# A fitted model's guesses

[ML-r2SCAN] Ta2ZnSrO7 (R-3): total infrared intensity = 11722 km/mol
[ML-r2SCAN] BiAlO4 (Pbcn): total infrared intensity = 5235 km/mol
[ML-r2SCAN] LuLiS2 (R-3m): total infrared intensity = 2105 km/mol
[ML-r2SCAN and HSE06] Sr2Y2CdPdO12 (P-31c): total infrared intensity = 10513 km/mol
[ML-r2SCAN+rVV10 and r2SCAN] Rb2SiAs2 (Ibam): total infrared intensity = 1099 km/mol
[ML-r2SCAN+rVV10 and r2SCAN] LuGd3Sb2Te9 (C2): total infrared intensity = 3581 km/mol
[ML-r2SCAN+rVV10 and r2SCAN] Ag3In6Nb4Te2P3S12 (P-1): total infrared intensity = 6513 km/mol
[ML-r2SCAN+U and HSE06] CrSc2MnO6 (P21/c): total infrared intensity = 9974 km/mol